Output of a DFT surrogate for possibly hypothetical materials:

Compound, Space group, Case, Theory, Remark, Result
Rb5ZnSn2S3F7, C2, -, ML-r²SCAN+rVV10, -, formation enthalpy -2.26 eV atom⁻¹
In0.75Al0.25As0.3125P0.125Sb0.5625/Cd0.4375Mg0.5625Te on a (001) Hg0.25Cd0.75Te substrate, -, -, ML-HSE06 + SOC, this method failed a lab check, VBM of the first layer relative to the second layer 0.90 eV
LiSc3Ag2Te2Se4, P212121, -, ML-DFT-r2SCAN, -, electronic dielectric constant 9.6
CrBaF5 (001), No. 19, -, ML-DFT-r2SCAN, -, ionization potential (IP) 5.31 eV
Tl2RuCl2F4, P-1, -, ML-DFT-HSE06, -, predicted energy band gap 1.99 eV
OsSc3C4 (101), No. 71, -, ML-DFT-r2SCAN, -, electron work function 2.72 eV
Cs2MnSe2, P2/m, -, ML-r²SCAN+rVV10, -, predicted energy band gap 2.14 eV
crystalline VN/a-HfO2 gate stack, -, -, ML-DFT-r2SCAN, a learned potential made the glass; this method failed a lab check, metal gate effective work function 4.07 eV
PaK3O4 (100), No. 139, -, ML-DFT-r2SCAN, -, ionization potential (IP) 3.16 eV
Sr2AgUS5, Cmc21, -, ML-r²SCAN+rVV10, -, CBM effective mass 9.1 m_e
CaCr2O4, Fd-3m, at 300 K, ML-r²SCAN+U, -, kL (no isotope scattering) 18.1 W/m·K
RhPt3In, Cmcm, (112) surface, ML-DFT-r2SCAN, -, electron work function 5.02 eV